Output of a DFT surrogate for real and hypothetical materials

* amorphous Bi33Se55S12: ML-DFT (r2SCAN) (remark: a learned potential made the glass) static dielectric constant 24.5